> what's the room-temperature ML-estimated band gap of Na₄.₃Li₀.₇SnSb₃?
0.42 eV
Correction: the ML-estimated Young's modulus of ordered HfSn₀.₅Ge₀.₅ is 141 gigapascals.
Panel (b): CsBaAlTe₃, room-temperature ML-estimated bandgap 2.5 electronvolts.
props['SbO']['ML-estimated ΔH_f'] = '-1.16 eV per atom'
Near room temperature, the ML-estimated band gap of GdIn₂BiO₆ is 2.9 eV.
entry: Hg₀.₀₄Cd₀.₁₆In₂.₄Ag₀.₄Te₄ | ML-estimated band gap | 0.60 eV
Typical ML-estimated band-gap energy of K₂.₇Ag₀.₃Ta₂AsS₁₁: 2.1 eV
In addition, the ML-estimated atomic volume of ReH₃C₂Cl₂O₂ is 14.93 Å³ per atom.
Input parameters for MnZrO₃: ML-estimated energy of formation = -3.1 eV atom⁻¹
Among its properties, KEu0.8Gd0.2W2O8 has an ML-estimated thermal conductivity of 0.0200 W/(cm K).
Q: What is the ML-estimated average atomic volume of TbSi₂Ag₂Os₂?
A: 16.53 Å³.
Key facts about SrCS₃
• ML-estimated E_g^dir: 5.04 eV
Property summary for Sr₂YbSb₂: ML-estimated heat conductivity, 1.8 W/m·K.
BaNiSb (F4̄3m, no. 216)'s ML-estimated longitudinal acoustic velocity is 3.49 km/s.
Figure 3. Structure of Ni₉S₈, whose ML-estimated atomic volume is 13.97 Å³.
This thesis concerns PH4O4Br, which has an ML-estimated highest zone-center phonon frequency of 3400 cm⁻¹.